a Bi(01-12) contact to single-layer PbI2 was studied in ML-r²SCAN+rVV10 with HSE06 band edges (remark: this method failed a lab check), where its electron barrier height equals -0.09 eV.